Formula; Symmetry; System; Theory; Result
Sr2GaAlTe5; Cmc2_1; -; ML-r2SCAN meta-GGA; K/G 1.89
Mg2ZnTe2Se; Cmc2_1; -; ML-r2SCAN+rVV10; phonon contribution to the Helmholtz free energy (T = 100 K) 22.9 meV per atom
FrBF4; P-1; -; ML-r2SCAN+U shifted to the HSE06 gap; static index of refraction (electronic only) 1.417
MgTe4Pd3O16; P1; -; ML-r2SCAN shifted to the HSE06 gap; Abbe number V_d 8.8
Ca2TaAl10Ga2F2; P3m1; -; ML-r2SCAN meta-GGA; ε_2 at 1 eV excluding the intraband (Drude) term 33.7
Zr3NiIr2Zn2Al; Amm2; -; ML-r2SCAN meta-GGA; crystal binding energy relative to isolated atoms 5.46 eV atom⁻¹
BaMn2Au2; I4/mmm; -; ML-r2SCAN meta-GGA; small-sphere absorption in water over the 700–1350 nm range 6.80 μm²/μm³
CaCuMo2; Cmcm; -; ML-r2SCAN meta-GGA; lowest-energy plasmon 11.4 eV
Ba2Ag4SbBi3; P-4m2; -; ML-r2SCAN meta-GGA; dip reflectance 37.0 %
HfZnPtAl; F-43m; -; ML-r2SCAN meta-GGA; ε_2 at 1.5 eV excluding the intraband (Drude) term 27.8
ThMoCH; P6/mmm; -; ML-r2SCAN meta-GGA; largest local moment 0.188 μ_B
Cs3MgBr5; I4/mcm; -; ML-r2SCAN+rVV10; cell volume per atom 38.9 Å³/atom
Yb3Y3Ni7B16N3; P2_1/m; neutral nickel vacancy, μ_Ni at the Ni-rich limit; ML-r2SCAN meta-GGA; formation energy of the unrelaxed defect 2.31 eV
Ti4Mn3Fe4O16; C2/c; -; ML-r2SCAN+U shifted to the HSE06 gap; direct absorption onset at α = 1 μm⁻¹ 1.90 eV
Ca2PdCuAl4; Amm2; -; ML-r2SCAN meta-GGA; ε_2 at 0.75 eV excluding the intraband (Drude) term 38.3
BaSi6O13; P-1; at T = 300 K; ML-r2SCAN meta-GGA; lattice thermal diffusivity (D_lat) 1.41 mm²/s